ML estimates

With ML-DFT-r2SCAN, we obtain for MgRa3O4 in Pmn2_1, No. 31 an electron effective mass along c of 0.4 m₀. With ML-r2SCAN+rVV10, we obtain for C4H7KO2 in I-4, No. 82 an electron effective mass along c of 1.9 m₀. With ML-r2SCAN+rVV10, we obtain for K2NaInBr4 in P2/m an electron effective mass along c of 0.5 m₀. Calculations on rubidium indium diphosphate in P2_1/c, No. 14 with ML-DFT-r2SCAN yield an electron effective mass along c of 0.5 m₀. Calculations on Se12H36CrBr3O6S6 in R-3, No. 148 with ML-r2SCAN+rVV10 yield an electron effective mass along c of 7 m₀. With ML-r2SCAN+rVV10, we obtain for Tl2ZnHfO4 in P-1, No. 2 an electron effective mass along c of 0.5 m₀. Calculations on HfWO5 in C2/c, No. 15 with ML-DFT-r2SCAN yield an electron effective mass along c of 0.7 m₀. With ML-r2SCAN+rVV10, we obtain for AlTlO3 in R-3 an electron effective mass along c of 0.28 m₀. With ML-r2SCAN+rVV10, we obtain for Zn3(LaO3)2 in R-3c, No. 167 an electron effective mass along c of 0.5 m₀. Calculations on Li3BiO3 in R-3, No. 148 with ML-r2SCAN+rVV10 yield an electron effective mass along c of 2.3 m₀. With ML-DFT-r2SCAN, we obtain for GdGaTeO6 in P312, No. 149 an electron effective mass along c of 0.5 m₀. With ML-DFT-r2SCAN, we obtain for CsGdF4 in Pmma, No. 51 an electron effective mass along c of 24 m₀.